Predictions of a model fitted to DFT (not first-principles results):

When Au(111) on AlPO4(10−12) (berlinite structure) is calculated with ML-r²SCAN+rVV10 with HSE06 band edges, the electron Schottky barrier is 3.43 eV.

We ran ML-r²SCAN+rVV10 with HSE06 band edges on a film of Cu(111) on zinc blende-type BP(110) and found that its electron Schottky barrier is 1.29 eV.

When a film of Pt(111) on lithium niobate-type LiNbO3(11−20) is calculated with ML-r²SCAN+rVV10 with HSE06 band edges, the electron Schottky barrier is 1.52 eV.

When RuAl(110) on MoO3(100) (molybdite structure) is calculated with ML-r²SCAN+rVV10 with HSE06 band edges, the electron Schottky barrier is 0.34 eV.

When a film of Fe(110) on monoclinic tungsten trioxide-type WO3(010) is calculated with ML-r²SCAN+rVV10 with HSE06 band edges, the electron Schottky barrier is -0.10 eV.

We ran ML-r²SCAN+rVV10 with HSE06 band edges on a film of CuAu(101) on rock salt-type CaO(001) and found that its electron Schottky barrier is 3.16 eV.

When a film of Fe(110) on rock salt-type NaF(110) is calculated with ML-r²SCAN+rVV10 with HSE06 band edges, the electron Schottky barrier is 2.81 eV.

We ran ML-r²SCAN+rVV10 with HSE06 band edges on a film of CoAl(110) on C(110) (diamond type) and found that its electron Schottky barrier is 4.13 eV.

We ran ML-r²SCAN+rVV10 with HSE06 band edges on a film of Rh(111) on orthorhombic perovskite-type SrSnO3(001) and found that its electron Schottky barrier is 0.62 eV.

We ran ML-r²SCAN+rVV10 with HSE06 band edges on a film of CuZn(110) on orthorhombic perovskite-type CaZrO3(001) and found that its electron Schottky barrier is 1.93 eV.

When a film of Ni(001) on zinc blende-type BP(110) is calculated with ML-r²SCAN+rVV10 with HSE06 band edges, the electron Schottky barrier is 1.40 eV.

When a film of Rh(111) on orthorhombic perovskite-type LaScO3(010) is calculated with ML-r²SCAN+rVV10 with HSE06 band edges, the electron Schottky barrier is 3.49 eV.

When a film of Os(0001) on ZrO2(−111) (baddeleyite type) is calculated with ML-r²SCAN+rVV10 with HSE06 band edges, the electron Schottky barrier is 1.95 eV.

When a film of CuAu(101) on Zr-terminated orthorhombic perovskite-type CaZrO3(010) is calculated with ML-r²SCAN+rVV10 with HSE06 band edges, the electron Schottky barrier is 2.53 eV.

We ran ML-r²SCAN+rVV10 with HSE06 band edges on a film of Ga(010) on rock salt-type SrO(110) and found that its electron Schottky barrier is 1.26 eV.

We ran ML-r²SCAN+rVV10 with HSE06 band edges on a film of Cu(001) on orthorhombic perovskite-type CaTiO3(001) and found that its electron Schottky barrier is 0.22 eV.

We ran ML-r²SCAN+rVV10 with HSE06 band edges on Au(111) on LaPO4(001) (monazite structure) and found that its electron Schottky barrier is 4.02 eV.

When a film of Al(111) on orthorhombic perovskite-type LaScO3(100) is calculated with ML-r²SCAN+rVV10 with HSE06 band edges, the electron Schottky barrier is 1.70 eV.

We ran ML-r²SCAN+rVV10 with HSE06 band edges on a film of CuZn(110) on rutile-type MgF2(101) and found that its electron Schottky barrier is 3.25 eV.

We ran ML-r²SCAN+rVV10 with HSE06 band edges on a film of Co(0001) on SiO2(100) (rutile type) and found that its electron Schottky barrier is 3.01 eV.

When a film of RuAl(110) on sinoite-type Si2N2O(010) is calculated with ML-r²SCAN+rVV10 with HSE06 band edges, the electron Schottky barrier is 4.14 eV.

We ran ML-r²SCAN+rVV10 with HSE06 band edges on a film of Cu(001) on rock salt-type CaO(110) and found that its electron Schottky barrier is 2.16 eV.

We ran ML-r²SCAN+rVV10 with HSE06 band edges on a film of Co(0001) on antifluorite-type Na2O(111) and found that its electron Schottky barrier is 2.55 eV.

When a film of Au(111) on B-type pentoxide-type Nb2O5(111) is calculated with ML-r²SCAN+rVV10 with HSE06 band edges, the electron Schottky barrier is 0.96 eV.